Rough figures, taken from calculations and perturbed at random

wurtzite GaN, In on Ga's site next to Mn on Ga's site by approximate HSE06 -> E(0/-1) − E_VBM 1.38 eV
InGaZnO4 (P2/m), N atom occupying an O site, an ordered alloy by approximate HSE06 (remark: N_O(+4) may not be converged) -> transition level above valence band (+4/0) 1.69 eV